Within ML-r2SCAN, the (10-11) facet of Sr24V15SbO64 [#160] is found to have a valence band maximum below the vacuum level of 5.31 eV.
Within ML-r2SCAN+rVV10, the (001) facet of NaHoTe4 [#125] (remark: 4f levels left out) is found to have a valence band maximum below the vacuum level of 2.11 eV.